Rough figures, taken from calculations and perturbed at random.

Using approximate r2SCAN meta-GGA, we find that the segregation energy (from the interior of InP) for the S-for-As or S-for-P substitution at the heterointerface of In₀.₅Ga₀.₅As on (001)-oriented InP (at a coverage of 0.72 × 10¹⁴ atoms cm⁻²) is 0.03 eV.
Checked the approximate HSE06 hybrid DFT metastable transition level below conduction band (+3/+2) for a complex of a S-on-O substitution and a Ti-on-Hf substitution in monoclinic hafnium oxide (P2₁/c) and got about 4.90 eV.
With the approximate HSE06 hybrid DFT functional, the energy relative to the main interface site (in place of Ge, in the interior of Ge) for Mg substituting for Ge or Si at the interface between Si₀.₅Ge₀.₅ and the Ge(001) substrate (at a coverage of 1.55 × 10¹⁴ atoms cm⁻²) (remark: the alloy is an ordered stand-in) works out to about -0.03 eV.
We consider orthorhombic perovskite NaMgF₃ (010) contacted by C49 ZrSi₂ (010) (remark: this method failed a lab check: a barrier's change between two metals on one substrate), for which the approximate r²SCAN+rVV10 with HSE06 band edges electron barrier is about 1.37 eV.
Based on approximate HSE06 hybrid DFT, the binding energy (positive if they attract) (between neutral defects) for Si on Zr's site next to Y on Zr's site in monoclinic ZrO2 (P21/c) is estimated at about 1.00 eV.
Q: What is the approximate r2SCAN meta-GGA migration barrier (within the (0 0 1) plane) for diffusion of O-site S via O vacancies in beryllium oxide (BeO) (P6₃mc, wurtzite, charge state 0) (remark: At the highest saddle the closed shell isn't the lowest electronic state)? A: about 5.69 eV.
Approximate r²SCAN+rVV10 with HSE06 band edges puts the hole barrier from the lower sheet into the upper for GeBi₂Te₄/WSi₂N₄ bilayer (remark: this method failed a lab check: barrier for holes) at about 0.0 eV.
We report the approximate r2SCAN meta-GGA free energy of segregation to grain boundaries for a solid solution of silicon in iridium at a temperature of 550 K as about -1.2 eV.
In approximate HSE06+SOC, the segregation energy from the bulk associated with B_i in the a-Ti₀.₅₀(Si,Ge)0.50 layer of a contact to Si₀.₅Ge₀.₅ (site 3, coordination 3 Ti + 4 Ge + 1 Si, sample 16) is about -0.48 eV.
Based on approximate r²SCAN+rVV10 with HSE06 band edges, the conduction offset (film less substrate) for P42/mnm GeO2(100) on P-31m PbSb2O6(10-11) is estimated at about -1.0 eV.
For reference, the approximate HSE06+SOC shift of the electron barrier for Sb_Si at the a-Ti₀.₅₀Si₀.₅₀/Si contact (plane 4, site 1, 4 Si neighbours, sample 14) is about -0.4 eV.
If you need the unrelaxed work of separation for a largely disordered NiPb gate electrode on a-HfO₂, with 7 interfacial O atoms per nm² (remark: a learned potential made the glass), approximate r2SCAN meta-GGA gives 2.31 J/m².
For an Ag₃Ni gate electrode on a-Al₂O₃ (remark: a learned potential made the glass), the approximate r2SCAN meta-GGA unrelaxed work of separation is about 1.12 J/m².
The approximate r²SCAN with HSE06 band edges number for the electron barrier of the interface between Ta₂Co and ZnO (101̄0) (remark: this method failed its lab check) is -0.6 eV.
